Y10Ta4O25 (I-4) by ML-HSE06 -> clamped-ion dielectric permittivity ε(∞) 4.02
Cu1 F6 Sc1 (Cm, no. 8) by ML-HSE06 -> clamped-ion dielectric permittivity ε(∞) 2.80
BrTl3F10 (Imm2) by ML-HSE06 -> clamped-ion dielectric permittivity ε(∞) 2.86
Ag7 Al4 In3 O20 Se2 (Pm, no. 6) by ML-r2SCAN -> clamped-ion dielectric permittivity ε(∞) 4.59
Al3 As1 Lu2 S1 Se5 (P-1, no. 2) by ML-r2SCAN and r2SCAN+rVV10 -> clamped-ion dielectric permittivity ε(∞) 6.18
Ag1 In1 S4 Zn2 (I-42m, no. 121) by ML-r2SCANh -> clamped-ion dielectric permittivity ε(∞) 5.57
Sr5Al8Sb6As6 (P-43m) by ML-HSE06 -> clamped-ion dielectric permittivity ε(∞) 9.8
B2 Cu3 O6 (C2/c, no. 15) by ML-r2SCAN -> clamped-ion dielectric permittivity ε(∞) 4.17
Ba8 Ga12 Nb3 O27 Rb1 (I-43m, no. 217) by ML-HSE06 -> clamped-ion dielectric permittivity ε(∞) 4.20
Ag2 F30 Na3 V5 (R-3, no. 148) by ML-r2SCAN -> electronic part of the relative permittivity at the r²SCAN level 2.85
Ga1 Rb3 Se3 (C2/m, no. 12) by ML-r2SCAN -> electronic part of the relative permittivity at the r²SCAN level 3.67
Cs2 S3 Sn2 (C2/c, no. 15) by ML-HSE06 -> clamped-ion dielectric permittivity ε(∞) 4.79